# A fitted model's guesses for known or invented materials

[ML-HSE06 on a learned potential's paths] In2ZnSiAs4 [I-42m, no. 121], migration of the Zn vacancy, ion charge: 2, path: the easiest: migration energy ΔE_m = 1.83 eV
[ML-r2SCAN on a learned potential's paths] AuTi3C [Pm-3m, no. 221], migration of the C vacancy, path: the easiest: migration energy ΔE_m = 4.29 eV
[ML-r2SCAN on a learned potential's paths] Nb, migration of the Nb vacancy, path: the easiest: migration energy ΔE_m = 0.49 eV
[ML-r2SCAN+U on a learned potential's paths] Zn2MnO4 [I41/acd], O migration by the vacancy mechanism, charge: -2, path: the easiest: migration energy ΔE_m = 1.02 eV
[ML-r2SCAN on a learned potential's paths] BeS [F-43m], Be migration by the vacancy mechanism, charge: 2, path: the easiest: migration energy ΔE_m = 1.70 eV
[ML-HSE06 on a learned potential's paths] BGaN2 [Pna21, no. 33], migration of the N vacancy, ion charge: -3, path: the easiest: migration energy ΔE_m = 2.64 eV
[ML-r2SCAN on a learned potential's paths] Al3O3(PO4) [R3m], Al migration by the vacancy mechanism, charge: 3, path: the easiest: migration energy ΔE_m = 1.39 eV
[ML-r2SCAN on a learned potential's paths] In3Ti [Fm-3m, no. 225], migration of the In vacancy, path: the easiest: migration energy ΔE_m = 0.48 eV